Formula	Space group	Functional	Result
Nb-Mo-Fe compound Nb$_{3}$Mo$_{2}$Fe	P4/mmm	ML-r²SCAN	highest plasma frequency 5.30 eV
yttrium manganese carbide (YMnC$_{3}$)	Pnma	ML-r²SCAN+U	Debye temperature of the mean phonon frequency 871 K